Cd2NiWO6 (space group R-3) was studied in ML-r2SCAN+U, where its m$_h$ equals 2.56 m_e.

Within ML-r2SCAN+rVV10, the (110) surface of GaCa$_3$N$_3$ (space group P4/mmm) is found to have an ionization potential (IP) of 3.35 eV.

Within ML-r2SCAN with HSE06 band edges, the Cd$_{\mathrm{As}}$ defect in monoclinic zinc diarsenide (remark: further charges may be stable) is found to have a (0/-) charge transition level above the VBM of 0.53 eV.

amorphous SiO$_2$/HfO$_2$ with a mixed-oxide dipole layer (75% Lu, 25% Ba) was studied in ML-r²SCAN (remark: a learned potential made the glass; this method failed a lab check; the HfO2 is largely crystalline), where its threshold voltage shift equals -0.580 V.